Values estimated by a neural network for real and hypothetical materials (not first-principles results)

We ran ML-r2SCAN and r2SCAN+rVV10 on C15H10ClNO [P-1] and found that its wavenumber of the highest-lying longitudinal polar phonon is 3253 1/cm. We ran ML-r²SCAN on Na2LiAl2AsO7 [Cmc21] and found that its wavenumber of the highest-lying longitudinal polar phonon is 963 1/cm. When Na3Mn5Ru2W6O32 [P2/c] is calculated with ML-r2SCAN+U and HSE06, the wavenumber of the highest-lying longitudinal polar phonon is 948 1/cm. When Sr2CaMgTe4 [P2/m] is calculated with ML-r2SCAN+rVV10 and r2SCAN, the wavenumber of the highest-lying longitudinal polar phonon is 222 1/cm. We ran ML-r²SCAN on TiAs2S6 [Fdd2] and found that its wavenumber of the highest-lying longitudinal polar phonon is 460 1/cm. We ran ML-r2SCAN and r2SCAN+rVV10 on Ca3Te2PPbAu [P21/m] and found that its wavenumber of the highest-lying longitudinal polar phonon is 301 1/cm. When Sr2(OH)2ICl [P3m1] is calculated with ML-r²SCAN, the wavenumber of the highest-lying longitudinal polar phonon is 3768 1/cm. We ran ML-r²SCAN on yttrium orthosilicate [C2/c] and found that its wavenumber of the highest-lying longitudinal polar phonon is 1046 1/cm. We ran ML-r2SCAN+U and HSE06 on AgMn(PO4)2 [C2/m] and found that its wavenumber of the highest-lying longitudinal polar phonon is 1185 1/cm. We ran ML-r2SCAN and PBEsol+U on LaNbNiAs2O6 [P-1] and found that its wavenumber of the highest-lying longitudinal polar phonon is 799 1/cm. When K4ErSc3Ge8O24 [Pmmm] is calculated with ML-r²SCAN, the wavenumber of the highest-lying longitudinal polar phonon is 943 1/cm. We ran ML-r²SCAN on Na2TaTi3Tl7Si9O31 [I-42m] and found that its wavenumber of the highest-lying longitudinal polar phonon is 1144 1/cm.